These calculated values have been blurred a little, so none is exact

approximate HSE06 gives the nearest-neighbour pair of one C atom in place of a host Ga atom and the B-on-Ga substitution in wurtzite GaN a charge-conserving binding energy for B_Ga(0) + C_Ga(+1) → B_Ga–C_Ga(+1) of 0.33 eV. approximate HSE06 gives Ca in place of one Hf atom next to a Sc atom occupying a Hf site in monoclinic HfO2 [P21/c] a binding energy for Ca_Hf(-2) + Sc_Hf(-1) → Ca_Hf–Sc_Hf(-3) of -0.66 eV. approximate HSE06 gives a complex of a vacant O site and Sn occupying one Si site at nearest-neighbour separation in α-quartz SiO2 a binding energy (positive if they attract) (Sn_Si(0) + v_O(0) → Sn_Si–v_O(0)) of 2.24 eV.